Estimated by a model fitted to DFT

crystal, theory, remark, ideal work of separation (W_sep) [J/m^2]
P4/mmm NbIr(101) on R-3c IrF3(0001), surrogate r²SCAN+rVV10, this method failed a lab check: work of separation, 3.46
film of orthorhombic Mg2PN3 (100) on rhombohedral CdCN2 (01-12), surrogate r²SCAN+rVV10, -, 1.24